# Values estimated by a neural network for real and hypothetical materials (not first-principles results)

With ML-DFT (r2SCAN), we obtain for Pd5Si (P-62m) an interband ε2 at 5 eV of 5.84.
With ML-DFT (r2SCAN), we obtain for Y3Cu3Ga8 (Immm) an interband ε2 at 5 eV of 8.13.
Calculations on V3Li (Fm-3m) with ML-DFT (r2SCAN) yield an interband ε2 at 5 eV of 5.85.
Calculations on Al7Fe3Co2Pd (P4/mmm) with ML-DFT (r2SCAN) yield an interband ε2 at 5 eV of 9.7.
Calculations on Mg3Zr3Co3PdPt2 (F-43m) with ML-DFT (r2SCAN) yield an interband ε2 at 5 eV of 9.5.
Calculations on MoCr2C (Cmcm) with ML-DFT (r2SCAN) yield an interband ε2 at 5 eV of 13.4.
With ML-DFT (r2SCAN), we obtain for ScTiPtW (F-43m) an interband ε2 at 5 eV of 12.0.
Calculations on ZrFeMo3B (P6/mmm) with ML-DFT (r2SCAN) yield an interband ε2 at 5 eV of 11.7.
Calculations on VMo6Si (P6_122) with ML-DFT (r2SCAN) yield an interband ε2 at 5 eV of 15.4.
Calculations on Ta3Rh7 (C2/m) with ML-DFT (r2SCAN) yield an interband ε2 at 5 eV of 12.7.
With ML-DFT (r2SCAN), we obtain for Hf7TiGe4C4 (P21/c) an interband ε2 at 5 eV of 10.1.
With ML-DFT (r2SCAN), we obtain for BaPt2In2 (P4/nmm) an interband ε2 at 5 eV of 5.04.
With ML-DFT (r2SCAN), we obtain for KNb2S4 (Imm2) an interband ε2 at 5 eV of 7.53.
With ML-DFT (r2SCAN), we obtain for Y4Sc4NiPd (P6_3/mmc) an interband ε2 at 5 eV of 5.47.
With ML-DFT (r2SCAN), we obtain for La2CuN (Cmcm) an interband ε2 at 5 eV of 6.56.
Calculations on NbV2Si6 (P6/mmm) with ML-DFT (r2SCAN) yield an interband ε2 at 5 eV of 21.7.
Calculations on CuRh4In3 (I4/mmm) with ML-DFT (r2SCAN) yield an interband ε2 at 5 eV of 6.44.
With ML-DFT (r2SCAN), we obtain for Zr6C5 (C2/m) an interband ε2 at 5 eV of 9.1.
With ML-r2SCAN+rVV10, we obtain for Sr4W3Bi8 (P-4m2) an interband ε2 at 5 eV of 7.82.
With ML-DFT (r2SCAN), we obtain for Er8Ni3Ge4Pt9 (Cmcm) an interband ε2 at 5 eV of 8.21.
With ML-DFT (r2SCAN), we obtain for SnAsIr3Au (P-3m1) an interband ε2 at 5 eV of 9.2.
With ML-DFT (r2SCAN), we obtain for Sc3Ni (Pnma) an interband ε2 at 5 eV of 5.41.
With ML-DFT (r2SCAN), we obtain for Ni2RuPd (P4/mmm) an interband ε2 at 5 eV of 4.72.
With ML-DFT (r2SCAN), we obtain for Pt3AlSi (R-3c) an interband ε2 at 5 eV of 7.78.